LaMg2Ag2Ir2 (R-3m) by ML-r²SCAN -> dielectric loss factor ε″ at 633 nm wavelength 22.0
Ti2CoGe2 (C2/m) by ML-r²SCAN -> total magnetic moment per atom 0.001 μ_B/atom
CrSnAsO6 (P4_2nm) by ML-r2SCAN+U -> m_e* (DOS) 0.36 m_0
C6H6ClSO2 (P21/m) by ML-r2SCAN+rVV10 -> specific heat capacity at constant volume c_V (T = 298 K) 0.945 J/(g K)
RbLaW2O8 (C2/m) by ML-DD-r2SCANH with spin-orbit coupling -> DD-r²SCANH direct–fundamental gap difference E_g,dir − E_g 0.038 eV
thorium oxyselenide (P4/nmm) by ML-r²SCAN -> reflectance in the transparent region below the gap 0.217
Ba3In(FeO3)3 (R-3), neutral Fe vacancy, Fe-rich by ML-r²SCAN -> formation energy before geometry optimization 7.9 eV
Y3CuO (Pnma) by ML-r²SCAN -> elastic constant C11 149 GPa